These calculated values have been blurred a little, so none is exact

According to approximate HSE, N on O's site next to Ta on Hf's site in HfZrO4 in Pc (an ordered alloy) (remark: some electrons of N_O–Ta_Hf(-5) may be the host's own; N_O–Ta_Hf(-5) may not be converged; some electrons of Ta_Hf(-4) may be the host's own) has a binding energy (positive if they attract) (N_O(-1) + Ta_Hf(-4) → N_O–Ta_Hf(-5)) of 0.12 eV.

According to approximate HSE, an In substitutional on Hf next to an Al substitutional on Hf in monoclinic HfO$_{2}$ in P2$_{1}$/c, monoclinic (remark: the host may rearrange around Al_Hf–In_Hf(+1); a lower state of Al_Hf–In_Hf(+1) may be missing; the host may rearrange around Al_Hf(+1)) has a binding energy (positive if they attract) (Al_Hf(+1) + In_Hf(0) → Al_Hf–In_Hf(+1)) of 1.88 eV.

According to approximate HSE, a Sc substitutional on Si next to a Cl substitutional on C in 4H-SiC has a binding energy (positive if they attract) (Fermi level at mid-gap) of 1.9 eV.

At the approximate HSE level, a Ge substitutional on Al next to a C substitutional on O in α-Al$_{2}$O$_{3}$ in R-3c, rhombohedral (remark: C_O–Ge_Al(-3) has rearranged away from the named sites) shows a binding energy (positive if they attract) (C_O(-2) + Ge_Al(-1) → C_O–Ge_Al(-3)) of 0.11 eV.

According to approximate HSE, a N vacancy next to a Be substitutional on B in hexagonal BN has a binding energy (positive if they attract) (between neutral defects) of 5.6 eV.

At the approximate HSE level, the F interstitial next to a Sn substitutional on Ga in alpha-GaN (remark: F_i can rearrange into a lower defect) shows a binding energy (positive if they attract) (between neutral defects) of 3.01 eV.